ML estimates for known or invented materials (not calculations)

ML-r2SCAN+rVV10 run on P3121 BaZnO2(10-12) on Pnma YScO3(001) (remark: this method failed a lab check) finished: interfacial work of separation = 2.0 J m⁻²
ML-r2SCAN+rVV10 run on Im-3m Li(100) on P63/mmc Ti3Al(0001) (remark: this method failed a lab check) finished: interfacial work of separation = 1.8 J m⁻²
ML-r2SCAN+rVV10 run on Fe2B (001) with a TiAlN2 (001) [rock salt (100)] overlayer (remark: this method failed a lab check) finished: interfacial work of separation = 3.7 J m⁻²
ML-r2SCAN+rVV10 run on PbBr2 (001) with a ScAl3 (100) overlayer (remark: this method failed a lab check) finished: interfacial work of separation = 0.7 J m⁻²
ML-r2SCAN+rVV10 run on cubic ZrO2 (111) with a PtSi (100) overlayer, coincidence cell 2 (remark: this method failed a lab check) finished: interfacial work of separation = 1.4 J m⁻²
ML-r2SCAN+rVV10 run on Al (111) with a TaAs (001) overlayer (remark: this method failed a lab check) finished: interfacial work of separation = 3.8 J m⁻²
ML-r2SCAN+rVV10 run on Ti3AlC (100) with an Au (100) overlayer, coincidence cell 2 (remark: this method failed a lab check) finished: interfacial work of separation = 3.4 J m⁻²
ML-r2SCAN+rVV10 run on Ca4Al6O13 (100) with a Na (110) overlayer (remark: this method failed a lab check) finished: interfacial work of separation = 0.8 J m⁻²
ML-r2SCAN+rVV10 run on R-3c Ti2O3(0001) on C2/m TaAs2(100), fit 3 (remark: this method failed a lab check) finished: interfacial work of separation = 2.1 J m⁻²
ML-r2SCAN+rVV10 run on P42/mnm CrO2(100) on Im-3 IrP3(100) (remark: this method failed a lab check) finished: interfacial work of separation = 1.7 J m⁻²
ML-r2SCAN+rVV10 run on Na2HgO2 (001) with a Mo3Ge (100) overlayer (remark: this method failed a lab check) finished: interfacial work of separation = 2.3 J m⁻²
ML-r2SCAN+rVV10 run on AlAsO4 (01-12) with a KNbO3 (010) overlayer (remark: this method failed a lab check) finished: interfacial work of separation = 1.6 J m⁻²
ML-r2SCAN+rVV10 run on TiN (100) with a hexagonal NbN (10-10) overlayer, coincidence cell 2 (remark: this method failed a lab check) finished: interfacial work of separation = 2.2 J m⁻²
ML-r2SCAN+rVV10 run on t-HfO2 (101) with a cubic HfO2 (111) overlayer (remark: this method failed a lab check) finished: interfacial work of separation = 3.2 J m⁻²
ML-r2SCAN+rVV10 run on BaCu2O2 (001) with a SrTiO3 (110) overlayer (remark: this method failed a lab check) finished: interfacial work of separation = 1.0 J m⁻²
ML-r2SCAN+rVV10 run on AlN (10-10) with a NdCd (100) overlayer (remark: this method failed a lab check) finished: interfacial work of separation = 2.1 J m⁻²